Estimated by a model fitted to DFT

ML-HSE06 run on bixbyite In2O3 (Ia-3), Si on In's site next to interstitial K finished: binding energy (positive if they attract) (between neutral defects) = 0.1 eV
ML-predicted HSE06 run on 4H-SiC, v_C–Se_C finished: binding energy (positive if they attract) (Se_C(+2) + v_C(0) → Se_C–v_C(+2)) = 1.22 eV